ML-DFT-r2SCAN predicts that Pd4TlAs2 [R-3m] has a bulk resistivity at room temperature of 31.2 μΩ·cm. ML-r2SCAN+rVV10 with HSE06 band edges predicts that a TiSe2(0001) contact to TlInTe2(211) (remark: this method failed a lab check) has a Schottky barrier Φn of 0.90 eV. ML-DFT-r2SCAN predicts that a neutral vacant C site (Va_C) in orthorhombic Hf2TaC3 [Immm] (C-rich) has a defect formation energy of 1.06 eV. ML-DFT-r2SCAN predicts that the (100) cubic ThBe7 surface [Fm-3m] has a γ_surf of 1.11 J/m². an ML model of a learned potential gives amorphous Ga16Te38Se46 a mass density of 5.01 g cm⁻³. ML-DFT-r2SCAN gives monoclinic LiCu2Cd4Ga3Se10 [C2] a hole eff. mass of 1.03 mₑ. ML-r2SCAN+rVV10 predicts that the (120) orthorhombic Ta4Al2N surface [Pbam] has a work function Φ of 4.13 eV. ML-HSE06 with spin–orbit coupling predicts that the GaSb–AlP1−xSbx (x = 0.8125) heterointerface, coherently strained to (001)-oriented InP (remark: this method failed a lab check) has an Ev(GaSb) - Ev(AlP0.1875Sb0.8125) of 0.66 eV. ML-r2SCAN+rVV10 predicts that Pt(001) on a calcium hexaboride-structured LaB6(111) substrate (remark: this method failed a lab check) has a work of separation of 3.49 J/m². ML-r2SCAN+rVV10 predicts that Pd(111) on a CrB-structured NbB(010) substrate (remark: this method failed a lab check) has a work of separation of 4.88 J/m². ML-DFT-r2SCAN gives monoclinic Y8Ga16Co15Ni5 [C2/m] a predicted bandgap of 0.00 eV. ML-DFT-HSE06 gives a native Zn interstitial (Zn_i) in orthorhombic Li2ZnF4 [Cmmm] (remark: further charges may be stable) a transition level ε(+/0) measured from the VBM of 6.20 eV. ML-DFT-r2SCAN gives rhombohedral KRb3Ra2Sn4Au4 [R3] a predicted bandgap of 0.70 eV. ML-r2SCAN and r2SCAN+rVV10 gives trigonal La3YBr4N2Cl2 [P3_1] an electronic part of the relative permittivity (εel) of 4.43. ML-DFT-r2SCAN gives Hf2Ga on F-terminated diamond(001) an interfacial energy of -2.09 J/m². ML-r2SCAN+rVV10 predicts that amorphous Si56B44 oxynitride with 36% N (remark: a learned potential made the glass) has a Young's modulus of 89 GPa. ML-DFT-PBEsol predicts that monoclinic CaScZr3N5 [C2/m] has a K0 of 220 GPa. ML-DFT-r2SCAN predicts that triclinic C8H8O4F2 [P-1] (at 300 K) has a lattice contribution to thermal conductivity in the isotopically pure limit of 1.89 W/(m·K). ML-r2SCAN+rVV10 with HSE06 band edges predicts that a WN(0001) contact to PrNbO4(22-1) (remark: this method failed a lab check; 4f levels left out) has a Schottky barrier Φn of 1.24 eV. ML-DFT-HSE06 predicts that TlTaF6 [R-3m] has an electronic part of the relative permittivity (εel) of 2.40. ML-DFT-r2SCAN gives the (100) tetragonal Ta3Fe2 surface [P4/mmm] a work function Φ of 3.98 eV. ML-DFT-r2SCAN gives the a-SiO2/a-HfO2 interface with Sr–Yb oxide interlayer (cation ratio 75:25) (remark: a learned potential made the glass; this method failed a lab check; the HfO2 is largely crystalline) a Vth shift of -0.976 V. ML-r2SCAN+rVV10 gives Re(10-10)/1L Sb2Te3 an unrelaxed work of separation W_sep of 3.46 J/m². an ML model of a learned potential gives amorphous Ta17Ga2As71S10 a mass density of 5.08 g cm⁻³.